Estimated by a model fitted to DFT

Within surrogate r2SCAN+rVV10, Ga(010) on top of CaF2(110) (remark: this method failed a lab check: a work of adhesion's change between two substrates) is found to have a work of separation of 0.38 J/m². Fm-3m LaTe(100)/I-42m V3S(110) was studied in surrogate r2SCAN+rVV10, where its work of separation equals 1.38 J/m². Pm-3m ErMg(100)/P4/mbm RbAlF4(100) was studied in surrogate r2SCAN+rVV10 (remark: this method failed a lab check: work of separation), where its work of separation equals 1.01 J/m². Within surrogate r2SCAN+rVV10, P4/mmm FePd(101)/I4/mcm Mo5Si3(101) is found to have a work of separation of 3.9 J/m².